Approximate values from a learned model for materials that may not exist (not first-principles results).

With ML-r2SCAN, we obtain for SrNiAl4 intermetallic [Pmma] a plasma frequency ω_p of 3.35 eV.

Calculations on Os(0001) on top of Si-terminated Ti3SiC2(0001) (312 MAX structure) with ML-r2SCAN+rVV10 (remark: this method failed a lab check) yield a work of separation of 4.66 J/m².

With ML-r2SCAN, we obtain for MgAgPbAl [F-43m] a plasma frequency ω_p of 6.57 eV.

With ML-r2SCAN+U, we obtain for the aluminum vanadium oxide Al2VO4 [P-4] an electron band mass of 0.47 m0.

Calculations on As_Nb in ScNbO4 (scandium niobate) [Pnc2] (in the growth that favours it most) with ML-r2SCAN with HSE06 band edges (remark: further charges may be stable) yield a defect formation energy E^f for a mid-gap Fermi level of 0.27 eV.

With ML-r2SCAN, we obtain for I dissolved in Mo at 750 K a free energy of grain boundary segregation of -1.71 eV.

Calculations on melt-quenched amorphous La0.6Pb0.21Hf0.19O1.49 with ML-r2SCAN (remark: a learned potential made the glass) yield a zero-frequency dielectric constant of 24.2.

With ML-r2SCAN+rVV10, we obtain for As3 N4 Sb1 Sr16 Te4 [P1] an electron band mass of 0.54 m0.

With ML-r2SCAN+rVV10 with HSE06 band edges, we obtain for 1L MoSSe (Se side down) in contact with HfN(100) (remark: this method failed a lab check) a Schottky barrier Φ_n of 0.40 eV.

With an ML model of the study of a defect (r2SCAN, against HSE06's band edges), we obtain for interstitial H in SrNb2O6 [C2221] (remark: further charges may be stable) a formation energy of the defect with the Fermi level at mid-gap, under growth conditions that favour it of -0.46 eV.

Calculations on 1L BiOBr in contact with Sn(100) with ML-r2SCAN+rVV10 with HSE06 band edges (remark: this method failed a lab check) yield a Schottky barrier Φ_n of -0.33 eV.

With ML-r2SCAN, we obtain for a neutral Ho vacancy in HoTaY [P4/nmm] (Ho-rich) a defect formation enthalpy ΔH_f of 2.27 eV.